| Formula | Space group | Case | Functional | Remark | Result |
|---|---|---|---|---|---|
| FeNi3(111)/Ba2ZnSb2(010) interface | - | - | ML-r2SCAN+rVV10 with HSE06 band edges | this method failed a lab check | electron barrier 0.0 eV |
| P63/mmc Ti(0001) on F-43m CuI(110) | - | - | ML-r2SCAN+rVV10 | this method failed a lab check | work of separation 2.0 J/m² |
| Mg5MnRh6 | Cmmm | - | ML-r2SCAN | - | shear modulus 72 GPa |
| amorphous ZrO2 with a crystalline Pt3HfN4 metal gate, interfacial oxygen 7 nm⁻² | - | - | ML-r2SCAN | a learned potential made the glass; this method failed a lab check | effective work function 5.2 eV |
| AgPbIO6 | P312 | (11-22) slab | ML-r2SCAN | - | surface energy 0.5 J/m2 |
| Li2MgTi3O8 | P63mc | (0001) slab, from the bulk band edges | ML-r2SCAN | - | ionization energy 5.6 eV |
| junction between InAs and MgSSe (Se content 87.5%) on a (001) InP substrate | - | - | ML-HSE06 + spin-orbit coupling | this method failed a lab check | hole barrier from the first layer into the second 2.0 eV |
| amorphous Al2O3 with a crystalline VPt metal gate | - | - | ML-r2SCAN | a learned potential made the glass; this method failed a lab check | effective work function 4.6 eV |
| Cd12Re4P8H4Se9O3 | P212121 | - | ML-r2SCAN+rVV10 | - | shear modulus 19 GPa |
| amorphous Nb0.7Ti0.3O2.35 on GaN | - | - | ML-r2SCAN with hybrid band edges | a learned potential made the glass; this method failed a lab check | electron barrier 0.7 eV |
| amorphous Y51Sb49 oxynitride with 37% N | - | - | ML-r2SCAN | a learned potential made the glass | formation energy -2.0 eV/atom |
| a-Zr0.59N0.41 | - | - | ML-r2SCAN | a learned potential made the glass | formation energy -1.3 eV/atom |
| BaBe5As4 | P-3m1 | - | ML-r2SCAN | - | mean lattice thermal conductivity with one isotope of each element at 300 K by the Boltzmann equation in r2SCAN 7 W/(m K) |
| MgBr2(0001)/CuGaTe2(101), coincidence cell 2 | - | - | ML-r2SCAN+rVV10 with HSE06 band edges | - | valence offset (film less substrate) -3.0 eV |
| NbWMo6 | P4/mmm | (001) surface | ML-r2SCAN | - | surface energy 3.3 J/m2 |
| junction between In0.375Al0.3125Ga0.3125P and AlAsSb (Sb content 81.25%) on a (001) InAs0.125P0.875 substrate | - | - | ML-HSE06 + spin-orbit coupling | this method failed a lab check | electron barrier from the first layer into the second 0.4 eV |
| Fe0.53Hf0.19B0.28 metallic glass | - | - | ML-r2SCAN | a learned potential made the glass; the modulus is about 15% above a fully relaxed glass's | Young's modulus 168 GPa |
| 1L-MoS2 with an amorphous MgO0.73N0.18 overlayer | - | - | ML-r2SCAN with hybrid band edges | a learned potential made the glass; this method failed a lab check | electron barrier 2.1 eV |
| Hf19ScIn2N11 | Imm2 | - | ML-r2SCAN | - | shear modulus 105 GPa |
| InSnSb2Ir3 | Cm | - | ML-r2SCAN | - | predicted band gap 0.0 eV |
| YBaAs2 | P4/nmm | - | ML-r2SCAN+U | - | shear modulus 24 GPa |
| LaHI2 | P63/mmc | - | ML-r2SCAN+rVV10 | - | hole mass 1.8 m_e |
| NbMo2N3 | Immm | - | ML-r2SCAN | - | phonon-limited resistivity at 300 K 29 μΩ cm |
| SrBeSi2S6 | I4/mcm | - | ML-r2SCAN+rVV10 | - | hole mass 1.6 m_e |
| Ba2Ge2As3P | C2 | - | ML-HSE06, on the structure from r2SCAN+rVV10 | - | electronic permittivity in HSE06 10 |
| Ag(111) on BN(0001) (layered boron nitride structure) | - | - | ML-r2SCAN+rVV10 with HSE06 band edges | - | electron barrier 3.0 eV |
| junction between K0.5Na0.5Ta0.25Nb0.75O3 and KNbO3 on a (001) PrScO3 substrate | - | - | an ML model of a dielectric-dependent hybrid + spin-orbit coupling | this method failed a lab check | hole barrier from the first layer into the second 0.0 eV |
| C7H14BrNO | P-1 | - | ML-HSE06 | - | predicted band gap 6.0 eV |
| ordered Si1.8Ge1.2Pd | P42/mcm | - | ML-r2SCAN | - | predicted band gap 0.0 eV |
| MgPt5Se | P4/mmm | (113) slab | ML-r2SCAN | - | surface energy 1.3 J/m2 |
| Nb4CGe3 | P63/mmc | - | ML-PBEsol | - | energy of formation -0.6 eV/atom |
| film of Pb(111) on La-terminated La2SiO5(010) (X1 oxyorthosilicate type) | - | - | ML-r2SCAN+rVV10 with HSE06 band edges | - | electron barrier 2.4 eV |